Surrogate-model predictions

When hexagonal NbN(10-10) deposited on V3B2(110) is calculated with surrogate r²SCAN+rVV10, the work of separation is 4.26 J/m².